Estimates, from a fitted model

Using SnS<sub>1.05</sub>Se<sub>0.95</sub>? Its ML-estimated energy gap is 1.5 eV.

Using SrRe2Ag2O9 (P-1)? Its ML-estimated highest phonon frequency is 935 cm⁻¹.

Using Cu0.47Ag0.53InTe2? Its ML-estimated lattice component of the thermal conductivity is 1.93 W m⁻¹ K⁻¹.

Using Rb<sub>2</sub>TiCl<sub>5.4</sub>Br<sub>0.6</sub>? Its ML-estimated energy gap is 2.6 eV.